Estimates for ideal, clean interfaces

compound, theory, remark, result
Pnma Co2Si(101) on Fd-3m C(110), surrogate r2SCAN+rVV10, this method failed a lab check: work of separation, ideal work of separation (W_sep) 4.87 J m-2
I41/amd Sn(101) on Pmmn Ag3Sn(001), surrogate r2SCAN+rVV10, -, ideal work of separation (W_sep) 1.21 J m-2
4H-structured SiC(10−10)–In(101) interface, surrogate r2SCAN+rVV10, this method failed its lab check, separation work 2.12 J m-2
orthorhombic V6Si5(110) with a face-centered cubic Pt(111) overlayer, surrogate r2SCAN+rVV10, -, ideal work of separation (W_sep) 4.83 J m-2
P-421m BaSe3(100) on P-6m2 InSe(0001), surrogate r2SCAN+rVV10, -, ideal work of separation (W_sep) 0.27 J m-2
tetragonal BaWO4(001) with a cubic Na2Se(111) overlayer, surrogate r2SCAN+rVV10, -, ideal work of separation (W_sep) 0.44 J m-2
SnSe(100) (Pnma) with a cubic MgAg(111) overlayer, surrogate r2SCAN+rVV10, this method failed a lab check: work of separation, ideal work of separation (W_sep) 0.91 J m-2
P63/mmc V2GaC(0001) on R-3m RbNdS2(10-14), surrogate r2SCAN+rVV10, this method failed a lab check: work of separation, ideal work of separation (W_sep) 1.52 J m-2
Pmmn Cu3Ge(001) on Fd-3m Ge(110), surrogate r2SCAN+rVV10, this method failed a lab check: work of separation, ideal work of separation (W_sep) 1.86 J m-2
Pm-3m RuAl(100) on I41/amd TbPO4(110), surrogate r2SCAN+rVV10, this method failed a lab check: work of separation, ideal work of separation (W_sep) 1.39 J m-2
Pm-3m CoGa(110) on Fd-3m LiGa(110), surrogate r2SCAN+rVV10, -, ideal work of separation (W_sep) 2.14 J m-2
tetragonal AgTcO4(101) with a CaCu5-type ThIr5(10-10) overlayer, surrogate r2SCAN+rVV10, this method failed a lab check: work of separation, ideal work of separation (W_sep) 2.77 J m-2